Estimates, from a fitted model

# ML-estimated hardness [GPa]; ML-estimated total thermal conductivity [W/(m K)]; ML-estimated formation enthalpy [eV/at.]
Zr0.23Ni2Sn2.77 | 5.3 20.5 -0.31
SrHoS3Cu | 2.88 1.57 -1.92
Bi3Ir | 2.30 2.33 -0.13
TbFe0.2Cr0.8B4 (Pbam, no. 55) | 23.8 10.6 -0.66
FePt2B6 | 15.7 23.9 -0.15
Zr1.7Ni2Sn1.3 | 7.9 11.6 -0.65
La2Ni10Ge6Pd3 | 6.3 9.0 -0.52
Zr0.66Ta0.34B2 | 22.1 97 -0.99